ML estimates for known or invented materials

TiBiO<sub>4</sub> in Cmmm / ML-r2SCAN+U / sound velocity v<sub>T</sub> (shear mode): 3.31 km/s
SrGe<sub>7</sub>P<sub>12</sub> in R-3 / ML-r2SCAN / sound velocity v<sub>T</sub> (shear mode): 3.09 km/s
Ba3GdV6Zn4Pd4 in Immm / ML-r2SCAN / sound velocity v<sub>T</sub> (shear mode): 1.85 km/s
SrAu<sub>2</sub>Zn<sub>4</sub> in P4<sub>2</sub>/mnm / ML-r2SCAN / sound velocity v<sub>T</sub> (shear mode): 1.41 km/s